Surrogate-model predictions

Formula & Space group & Case & Method & Result \\
\hline
zinc-blende GaP & F-43m & Ca on Ga's site next to In on Ga's site & estimated HSE06 & binding energy, neutral complex from neutral partners -0.04 eV \\
c-BN & - & F substituting for N directly beside Ti substituting for B & ML-HSE06 & binding energy (positive if they attract) (F_N(0) + Ti_B(-1) → F_N–Ti_B(-1)) 2.99 eV \\
zinc-blende GaAs & - & W_Ga-Y_Ga pair & ML-estimated HSE06 & binding energy of the complex formed via W_Ga(0) + Y_Ga(0) → W_Ga–Y_Ga(0) 0.13 eV \\
cubic BAs & F-43m & Al replacing a B atom next to a Co interstitial & estimated HSE06 & binding energy (attraction positive) for Al_B(0) + Co_i(+1) → Al_B–Co_i(+1) 0.12 eV \\
wurtzite ZnO & P63mc & P on O's site next to interstitial Na & estimated HSE06 & binding energy of the neutral pair 1.81 eV \\
cuprite (Cu2O) & - & complex of nitrogen in place of one oxygen atom and the copper vacancy & ML-estimated HSE06 & binding energy of the neutral pair 1 eV \\
β-Ga2O3 & C2/m & Mo at a Ga site beside In at a Ga site & ML-predicted HSE06 & binding energy, neutral complex from neutral partners 0 eV \\
hexagonal La2O3 & - & rhenium atom occupying a lanthanum site paired with selenium on the oxygen site & ML-estimated HSE06 & binding energy (positive if they attract) (Re_La(-1) + Se_O(0) → Re_La–Se_O(-1)) 1.3 eV \\
bixbyite In2O3 & Ia-3 & one Cl atom in place of a host O atom as a nearest neighbour of one Sn atom in place of a host In atom & surrogate HSE06 & binding energy in the neutral charge state -0.67 eV \\
polar orthorhombic HfO2 & Pca21 & 1NN complex of a vacancy left by a missing O atom with a single Li atom replacing Hf & surrogate HSE06 & binding energy associated with Li_Hf(-3) + v_O(0) → Li_Hf–v_O(-3) 0.23 eV \\
bixbyite Sc2O3 & - & cadmium atom occupying a scandium site next to niobium in place of one scandium atom & ML-predicted HSE06 & binding energy (positive if they attract) (Cd_Sc(-1) + Nb_Sc(+1) → Cd_Sc–Nb_Sc(0)) 0.4 eV \\
α-Al2O3 & - & nearest-neighbour configuration of Si at a site normally held by O and one La atom in place of a host Al atom & surrogate HSE06 & charge-neutral pair binding energy 0.99 eV \\
rutile (TiO2) & - & Sr_Ti-Ni_i complex & surrogate HSE06 & energy lowering upon pairing, Sr_Ti(-2) + Ni_i(+2) → Sr_Ti–Ni_i(0) 0.35 eV \\
2H-WS2 & P63/mmc & nearest-neighbour configuration of Ca at a site normally held by W and Cl at a site normally held by S & ML-estimated HSE06 & fixed-charge binding energy for Ca_W(-1) + Cl_S(+1) → Ca_W–Cl_S(0) 1.37 eV \\
zinc-blende SiGe & - & Li interstitial next to a Li atom at an interstitial site, an ordered alloy & ML-HSE06 & binding energy in the neutral charge state 0.06 eV \\
alpha-quartz SiO2 & P3221 & Be on Si's site next to interstitial H & surrogate HSE06 & binding energy for all-neutral constituents 6.05 eV \\